These calculated values have been blurred a little, so none is exact

Within approximate HSE06, the F-on-O substitution in the first coordination shell of the N-on-O substitution in monoclinic ZrO2 [P21/c] is found to have a location of ε(0/-1) above the valence band edge of 5.41 eV. Within approximate HSE06, a single B atom replacing Al next to B at a site normally held by Al in wurtzite AlN [P63mc] (remark: some electrons of B_Al–B_Al(-2) may be the host's own) is found to have a transition level above valence band (0/-2) of 5.8 eV. A vacancy of O next to a vacancy of Zn in crystalline InGaZnO4, with Ga and Zn ordered in rows was studied in approximate HSE06, where its binding energy (positive if they attract) (v_O(+2) + v_Zn(-1) → v_O–v_Zn(+1)) equals 1.08 eV. Within approximate HSE06, a complex of F replacing an O atom and substitutional Lu on the Hf sublattice in monoclinic HfO2 is found to have a ε(0/-1) referenced to the valence band edge of 5.38 eV.